Machine-learning estimates for known or invented materials (not simulated directly):

P63/m Si3N4(10-10) on Fm-3m Be2C(111) by ML-r2SCAN+rVV10 with HSE06 band edges => valence band offset (film relative to the substrate) -2.2 eV
rock salt-structured CaO(001)–Au(001) interface by ML-r2SCAN+rVV10 with HSE06 band edges => φ_Bn 3.4 eV
titanium nickel phosphide Ti4Ni2P3 in Amm2, No. 38 by ML-r2SCAN => ΔE_f -1.1 eV per atom
lithium lanthanum sulfide LiLaS2 in R-3m, No. 166 by ML-r2SCAN and r2SCAN+rVV10 => electronic dielectric constant 5.4
Al2 Ca4 Gd2 O3 Te9 in P-1, No. 2 by ML-r2SCAN => CBM effective mass 0.6 m_e
O13 Pt2(103) surface in P-1, No. 2 by ML-r2SCAN => electron work function 6.0 eV
CeAsS4 in Cc by ML-r2SCAN+rVV10 (remark: without LO-TO splitting) => highest Γ-point phonon frequency 434 cm^-1
Se in P63/mmc, No. 194, dilute limit of Zn doping by ML-r2SCAN+rVV10 => enthalpy of dissolution of the solute from its elemental form -0.5 eV
H1 Hf1 N1 in F-43m, No. 216 by ML-r2SCAN => estimated energy band gap 2.4 eV
N2 O6 Zn1(01-12) surface in R-3, No. 148 by ML-r2SCAN => r2SCAN-calculated hydrogen adsorption energy ΔE_H 0.3 eV
Ge1 Sb4 Te7 in P-3m1, No. 164, Ge interstitial migration, ion charge: 2, path: the easiest by ML-HSE06 on a learned potential's paths => migration energy barrier 0.9 eV
Hf3Nb/a-SiO2 by ML-r2SCAN (remark: a learned potential made the glass; this method failed a lab check) => EWF 3.7 eV